monoclinic ordered Ga0.25Al0.75N [Pm], Si substitutional on Ga (Si_Ga); ML-r2SCAN with HSE06 band edges (remark: further charges may be stable); (1+/0) thermodynamic transition level above the valence band edge 4.89 eV
triclinic BaSiO3 [P-1], Ba/Si site exchange, charge: 0; ML-r2SCAN meta-GGA; total energy change on exchanging the positions of two nearby atoms 6.02 eV